Approximate values: calculated results with some random noise added.

Method: approximate r²SCAN; property: ε(+1/0) − E_v; structure: O_i-Ti_Zr in monoclinic O2Zr; value: 1.1 eV.
For P_Ge-P_Ge in Ge, we find the approximate HSE ε(+2/+1) − E_v to be -0.21 eV.
Next is S_C-N_C in cubic diamond (C) (remark: N_C–S_C(-1) has rearranged away from the named sites), where approximate r²SCAN puts the ε(+1/−1) − E_v at 4.05 eV.
Question: For Ga_As-Be_Ga in AsGa, what is the ε(+1/0) − E_v in approximate r²SCAN? Answer: -0.15 eV.
For the ε(+2/0) − E_v for O_i in ferroelectric orthorhombic HfO2 (remark: the host may rearrange around O_i(+2)), the approximate PBE0 value is about 0.98 eV.
Modelling Al on B's site next to O on N's site in h-BN (P63/mmc) with approximate HSE, one finds that the ε(0/−1) − E_v is 4.5 eV.
System: V_O-Ca_La in rhombohedral AlLaO3; functional: approximate r²SCAN; ε(+1/0) − E_v: 2.8 eV.
With exchange and correlation described by approximate PBE0, the ε(+1/0) − E_v for V_O-F_O in rutile GeO2 (P4_2/mnm, no. 136) is about 4.2 eV.
Note that the approximate HSE ε(+2/−2) − E_v for V_Al-C_N in AlN (remark: C_N–v_Al(+2) can rearrange into a lower defect; C_N–v_Al(+2) may not be converged; C_N–v_Al can rearrange into a lower defect) is about 3.04 eV.
